Estimates, from a fitted model

For each compound: ML-estimated melting temperature T_m [K]; ML-estimated Debye characteristic temperature [K]; ML-estimated volume per atom [Å³]
monoclinic Lu2GeO5 (P2_1/c, monoclinic) 2200 368 13.27
CdGe3I8 580 131 36.1
VSiIr 2100 412 13.67
Ag3Rh2 1400 283 15.59
InCuSe6F2 740 185 23.0
CdP 1000 257 21.5
K3Sr3PrPd3F18 1100 293 15.86
Dy3Cd2Ga2 1300 256 23.5